Machine-learning estimates, not calculations

[ML-r2SCAN+rVV10] P4/nmm TaMoN(001) on Pm-3m Ni3Si(110): work of separation per unit area = 2.75 J/m2
[ML-r2SCAN+rVV10] hexagonal Cd (0001) on top of orthorhombic CaTiO₃ (100) (remark: this method failed a lab check: work of separation): work of separation per unit area = 0.56 J/m2
[ML-r2SCAN+rVV10] pyrite-type PdSb₂ (100) on top of hexagonal Re (101̄0): work of separation per unit area = 2.66 J/m2
[ML-r2SCAN+rVV10] Fm-3m DyH2(111) on Pnnm FeP2(010) (remark: this method failed a lab check: work of separation): work of separation per unit area = 2.03 J/m2
[ML-r2SCAN+rVV10] NiGe (111) (MnP structure)/Pt (001) interface (remark: this method has passed no lab check, and failed one on pairs that react): interface separation energy = 3.99 J/m2
[ML-r2SCAN+rVV10] P4/mmm FePd(101) on Pbca ZnSb(010) (remark: this method failed a lab check: work of separation): work of separation per unit area = 1.88 J/m2
[ML-r2SCAN+rVV10] Sr-terminated SrMoO₃ (001) (cubic perovskite structure)/Al (111) interface (remark: this method has passed no lab check, and failed one on pairs that react): interface separation energy = 1.03 J/m2
[ML-r2SCAN+rVV10] P63/mmc Mo2GaC(0001) on P63/mcm Zr5Al3C(0001): work of separation per unit area = 4.58 J/m2
[ML-r2SCAN+rVV10] monoclinic Pd₅B₂ (100) on top of orthorhombic TlAgTe (100) (remark: this method failed a lab check: work of separation): work of separation per unit area = 1.68 J/m2
[ML-r2SCAN+rVV10] tetragonal TiAl₃ (112) on top of 413 MAX phase AlTi₄N₃ (0001): work of separation per unit area = 4.11 J/m2
[ML-r2SCAN+rVV10] cubic TaIr₃ (100) on top of half-Heusler DyNiSb (100) (remark: this method failed a lab check: work of separation): work of separation per unit area = 3.75 J/m2
[ML-r2SCAN+rVV10] Pm-3m LuMg(100) on P-3m1 MgO2H2(0001) (remark: this method failed a lab check: work of separation): work of separation per unit area = 0.8 J/m2
[ML-r2SCAN+rVV10] orthorhombic BaAg₂ (121) on top of hcp Er (0001): work of separation per unit area = 1.76 J/m2
[ML-r2SCAN+rVV10] CoSi (001) (FeSi structure)/Bi (0001) interface (remark: this method has passed no lab check, and failed one on pairs that react): interface separation energy = 1.02 J/m2
[ML-r2SCAN+rVV10] hexagonal PdTe (101̄0) on top of monoclinic Ti₈Se₃ (201̄): work of separation per unit area = 3.1 J/m2
[ML-r2SCAN+rVV10] C15 YRh₂ (100) on top of tetragonal Zr₂Si (101): work of separation per unit area = 4.23 J/m2